Machine-learning estimates, not calculations

Nb3Se4(11-20)/Pb(100) interface | ML-predicted r²SCAN+rVV10 | work of separation 0.72 J/m²
LaZn(110)/TiN(100) interface | ML-predicted r²SCAN+rVV10 | work of separation 1.49 J/m²
Ba3SnO(100)/ZnO(11-20) interface | ML-predicted r²SCAN+rVV10 (remark: this method failed a lab check: work of separation) | work of separation 1.71 J/m²
CoPt(100)/GaF3(01-12) interface | ML-predicted r²SCAN+rVV10 (remark: this method failed a lab check: work of separation) | work of separation 0.75 J/m²
Cu(111) on top of OsO2(101) (rutile structure) | ML-predicted r²SCAN+rVV10 (remark: this method has passed no lab check, and failed one on pairs that react) | work of separation 1.84 J/m²
Sr(0001)/CaCrO4(100) interface | ML-predicted r²SCAN+rVV10 (remark: this method failed a lab check: work of separation) | work of separation 2.5 J/m²
TaON(11-1)/MnTe(10-10) interface | ML-predicted r²SCAN+rVV10 | work of separation 0.45 J/m²
ThRh3(111)/monoclinic MoO2(100) interface | ML-predicted r²SCAN+rVV10 | work of separation 2.15 J/m²
La(111) on top of LaGaO3(120) (orthorhombic perovskite structure) | ML-predicted r²SCAN+rVV10 (remark: this method failed a lab check: a work of adhesion's change between two substrates) | work of separation 2.52 J/m²
Cr(111)/FeNi3(111) interface | ML-predicted r²SCAN+rVV10 | work of separation 4.17 J/m²
TiAl(001)/LiRhO2(10-14) interface | ML-predicted r²SCAN+rVV10 (remark: this method failed a lab check: work of separation) | work of separation 4.52 J/m²
LiAlSi(110)/Mg2Sn(110) interface | ML-predicted r²SCAN+rVV10 | work of separation 1.01 J/m²